Machine-learning estimates, not calculations

surrogate HSE06 run on wurtzite ZnO, B on Zn's site next to C on O's site (remark: shallow levels aren't counted) finished: (+5/+3) level measured from the valence band maximum = 0.3 eV
surrogate HSE06 run on YF3 (space group Pnma), interstitial Co atom carrying total charge +1, orthorhombic finished: migration barrier = 1.33 eV